Rough figures, taken from calculations and perturbed at random

| compound | system | method | remark | pair binding energy (Al_Hf(-1) + Ta_Hf(-2) → Al_Hf–Ta_Hf(-3)) [eV] |
|---|---|---|---|---|
| polar orthorhombic HfO2 | substitutional Al on the Hf sublattice next to a Ta atom occupying a Hf site | approximate HSE06 | some electrons of Al_Hf–Ta_Hf(-3) may be the host's own | -0.06 |